A fitted model's guesses for materials that may not exist (not first-principles results)

formula  space group  system  method  remark  ionization potential (IP) [eV]
tetragonal SrTe3  P-421m, tetragonal  (100) slab  ML-DFT (r2SCAN)  -  5.51
YW3O6  P6322  (0001) surface  ML-DFT (r2SCAN)  -  2.21
tetragonal Al2CS  I-42d, tetragonal  (001) slab  ML-DFT (r2SCAN)  -  4.93
trigonal BaCuSi2BS7  P31, trigonal  (10-11) slab  ML-DFT (r2SCAN)  -  4.99
tetragonal In4Se3S3  I-4m2, tetragonal  (001) slab  ML-r²SCAN+rVV10  -  6.10
Tl2Se5  C2/m  (110) surface  ML-DFT (r2SCAN)  -  4.62
hexagonal NaSnP  P63mc, hexagonal  (0001) slab  ML-r²SCAN+rVV10  -  2.42
tetragonal BaF2  P42/mnm, tetragonal  (110) slab  ML-DFT (r2SCAN)  -  7.16
ScSeS  P-1  (100) surface  ML-DFT (r2SCAN)  -  6.00
monoclinic Ca2InPN4  P21, monoclinic  (001) slab  ML-DFT (r2SCAN)  -  3.29
orthorhombic TlClO3  Pnma, orthorhombic  (010) slab  ML-DFT (r2SCAN)  -  6.56
rhombohedral MgHgSe2  R3m, rhombohedral  (10-17) slab  ML-r²SCAN+rVV10  -  5.85
rhombohedral Pb2TeS  R-3m, rhombohedral  (10-14) slab  ML-r²SCAN+rVV10  -  4.64
triclinic In24RhAs7Se48  P1, triclinic  (112) slab  ML-r²SCAN+rVV10  -  5.40
monoclinic NaCrGeO4  P21/c, monoclinic  (010) slab  ML-DFT (r2SCAN)  -  4.66
tetragonal Si3C2Se2  P42/nmc, tetragonal  (001) slab  ML-r²SCAN+D4  -  4.93
SrTiSi3O9  P-6c2  (0001) surface  ML-DFT (r2SCAN)  -  3.91
AlVO4  Cmmm  (010) surface  ML-DFT (r2SCAN)  -  7.48
orthorhombic Cd2HfO4  Pbam, orthorhombic  (010) slab  ML-DFT (r2SCAN)  -  6.09
Ag4Sn3Se8  P4132  (110) surface  ML-r²SCAN+rVV10  -  5.56
triclinic In6As2Se5S  P1, triclinic  (10-1) slab  ML-r²SCAN+rVV10  -  5.80
orthorhombic LiCr2TaW2N6  C2221, orthorhombic  (111) slab  ML-DFT (r2SCAN)  -  4.04
CsK2NaIn2Ga2  Pnma  (001) surface  ML-DFT (r2SCAN)  -  2.07
orthorhombic RbHo2CuTe4  Cmcm, orthorhombic  (021) slab  ML-DFT (r2SCAN)  4f levels left out  4.31
tetragonal MgAl2SnAs4  I-42m, tetragonal  (102) slab  ML-r²SCAN+rVV10  -  5.42
cubic BeSc2Se4  Fd-3m, cubic  (311) slab  ML-DFT (r2SCAN)  -  5.64
orthorhombic HgCd3S4  Pmn21, orthorhombic  (010) slab  ML-r²SCAN+rVV10  -  6.14
Cu2CdGeS4  Pmn21  (010) surface  ML-DFT (r2SCAN)  -  5.24
In2Si2O7  C2/m  (201) surface  ML-DFT (r2SCAN)  -  7.56
rhombohedral ScAlCr2O6  R3, rhombohedral  (01-12) slab  ML-r²SCAN+U+rVV10  -  5.30
rhombohedral ZnGa4As4S  R3m, rhombohedral  (11-20) slab  ML-r²SCAN+rVV10  -  5.28
AsP3S3N  P-4m2  (001) surface  ML-r²SCAN+rVV10  -  5.52